Compound	Space group	System	Theory	Remark	Midgap formation energy [eV]
tetragonal CsAg5Te3	No. 136	strontium substituting for silver, in the growth environment that most promotes this defect	ML-r²SCAN+rVV10 with HSE06 band edges	further charges may be stable	1.32